Machine-learning estimates, not calculations

formula & theory & remark & work of separation [J/m²] \\
\hline
P63/mmc CaIn2P2(10-10) on F-43m CuBr(110) & ML-r²SCAN+rVV10 & - & 0.4 \\
cubic GaAs(110) with a tetragonal FePd(001) overlayer & ML-r²SCAN+rVV10 & this method failed a lab check: work of separation & 2.3 \\
rhombohedral InF3(10-11) with a MoSi2-type TaNi2(110) overlayer & ML-r²SCAN+rVV10 & this method failed a lab check: work of separation & 2.3 \\
orthorhombic Rb2S3(010) with a TaN(10-11) (P-6m2) overlayer & ML-r²SCAN+rVV10 & this method failed a lab check: work of separation & 3.2 \\
trigonal Hf2N2S(01-11) with a hexagonal NiAs(10-11) overlayer & ML-r²SCAN+rVV10 & this method failed a lab check: work of separation & 1.3 \\
cubic SrTe(100) with a CrB-type NiB(010) overlayer & ML-r²SCAN+rVV10 & this method failed a lab check: work of separation & 1 \\
matlockite-type PbBrF(001) with a hexagonal WC(10-10) overlayer & ML-r²SCAN+rVV10 & this method failed a lab check: work of separation & 0.3 \\
rhombohedral HgIn(10-14) with a cubic LaS(100) overlayer & ML-r²SCAN+rVV10 & - & 1.3 \\
cubic SiC2N4(100) with a fcc Cu(100) overlayer & ML-r²SCAN+rVV10 & this method failed a lab check: work of separation & 1 \\
cubic ScPt(111) with a tetragonal HfH2(101) overlayer & ML-r²SCAN+rVV10 & - & 2.3 \\
orthorhombic CaSO4(001) with a CrB-type TaB(001) overlayer & ML-r²SCAN+rVV10 & this method failed a lab check: work of separation & 0.8 \\
rhombohedral Ni3Se2(01-12) with an orthorhombic PtSi(100) overlayer & ML-r²SCAN+rVV10 & - & 2 \\
cubic CdTe(110) with an orthorhombic Pd3S(001) overlayer & ML-r²SCAN+rVV10 & this method failed a lab check: work of separation & 1.4 \\
orthorhombic MgSiN2(100) with a rhombohedral Y2C(0001) overlayer & ML-r²SCAN+rVV10 & this method failed a lab check: work of separation & 2.4 \\
orthorhombic PdSi(101) with a fcc Au(100) overlayer & ML-r²SCAN+rVV10 & - & 2.5 \\
cubic Cs2SnCl6(110) with a rock-salt TbAs(100) overlayer & ML-r²SCAN+rVV10 & this method failed a lab check: work of separation & 0.5 \\